Surrogate-model predictions

AlB2-type YSi2(10-10)/CrB-type NiB(111) interface / ML-r2SCAN+rVV10 / ideal work of separation: 2.2 J/m2
cubic FeNi3(111)/rhombohedral PdCoO2(01-15) interface / ML-r2SCAN+rVV10 / ideal work of separation: 2.43 J/m2
cubic ZnS(110)/cubic SrSe(100) interface / ML-r2SCAN+rVV10 / ideal work of separation: 0.34 J/m2
R-3m Bi(0001) on Fm-3m RbF(100) / ML-r2SCAN+rVV10 (remark: this method failed a lab check: work of separation) / ideal work of separation: 0.19 J/m2
I41/amd Sn(110) on R-3m CuCrO2(1-102) / ML-r2SCAN+rVV10 (remark: this method failed a lab check: work of separation) / ideal work of separation: 0.86 J/m2
rock salt-type NbN(001) with a Be(0001) overlayer / ML-r2SCAN+rVV10 (remark: this method has passed no lab check, and failed one on pairs that react) / ideal work of separation: 2.09 J/m2
tetragonal TiH2(101)/trigonal IrGe4(0001) interface / ML-r2SCAN+rVV10 / ideal work of separation: 2.19 J/m2
Fm-3m NbN(100) on Pn-3m SiC2N4(100) / ML-r2SCAN+rVV10 (remark: this method failed a lab check: work of separation) / ideal work of separation: 1.51 J/m2
rock salt-type LiCl(110) with a Cr(110) overlayer / ML-r2SCAN+rVV10 (remark: this method failed a lab check: a work of adhesion's change between two substrates) / ideal work of separation: 0.75 J/m2
hexagonal VP(10-10)/half-Heusler TmNiSb(100) interface / ML-r2SCAN+rVV10 (remark: this method failed a lab check: work of separation) / ideal work of separation: 2.48 J/m2
Fm-3m Co2MnSn(111) on R-3m KNdS2(0001) / ML-r2SCAN+rVV10 (remark: this method failed a lab check: work of separation) / ideal work of separation: 0.56 J/m2
hexagonal Ti(10-10)/orthorhombic AlTaO4(010) interface / ML-r2SCAN+rVV10 (remark: this method failed a lab check: work of separation) / ideal work of separation: 2.83 J/m2